Surrogate-model predictions for known or invented materials (not calculations):

Formula; Space group; Method; Remark; Result
a-La₀.₆₄B₀.₃₆O₀.₈₇₉N₀.₄₁₄; -; ML-r2SCAN with HSE06's shift; "a learned potential made the glass; this method failed a lab check"; predicted Tauc gap 3.65 eV
Rh(111)–Zr-terminated CaZrO₃(010) interface; -; ML-r2SCAN+rVV10 with HSE06 band edges; -; electron barrier 2.71 eV
Sr₂TiPbSi₂O₁₀; P1̄; ML-HSE; -; static dielectric constant 18.5
YCuS₂(100) [Pnma]/SrTiN₂(001) [P4/nmm]; -; ML-r2SCAN+rVV10 with HSE06 band edges; -; valence offset (film less substrate) -1.16 eV
Ru₄Ga₃Al(111) surface; Pmmm; ML-r²SCAN; -; work function 4.66 eV
Cs₄Ca₃SnCl₆F₈; P2₁; ML-r2SCAN+rVV10; -; hole mass 11.4 m_e
BiAl0.5Sc0.5O3/SrHfO3 on Sr0.5Pb0.5SnO3(001); -; an ML model of a dielectric-dependent hybrid + SOC; this method failed a lab check; hole barrier from the first layer into the second 1.06 eV
Co₅₀In₃₆P₁₄ amorphous alloy; -; ML-r²SCAN; a learned potential made the glass; formation energy 0.08 eV/atom
Ba₉Ca₆Fe₁₀Te₅O₄₅; P2/m; ML-r2SCAN+U; -; formation energy -2.30 eV per atom
FeAsTe(011) surface; Pnma; ML-GGA-PBEsol; -; surface energy 0.96 J/m²
MgZn2Cl6; I212121; ML-r2SCAN+rVV10; -; mean electron effective mass 0.46 electron masses
TiO(201̄) [C2/m] with a CaS(100) [Fm3̄m] overlayer; -; ML-r2SCAN+rVV10; this method failed a lab check; work of separation 1.02 J/m²